Machine-learning estimates, not calculations

Q: What does ML-predicted r2SCAN+rVV10 give for Pd(111) [Fm-3m]/RuO2(101) [P4_2/mnm]?
A: The ideal work of separation (W_sep) is 2.1 J/m^2.